Task: estimate the ML-vdW-DF-cx result for Mg3In7SbTe12S4 [Cmc21].
Answer: predicted band-gap energy 0.21 eV

Task: estimate the ML-DFT (r2SCAN) result for ZnAu4La7 [Cm, no. 8].
Answer: predicted band-gap energy 0.00 eV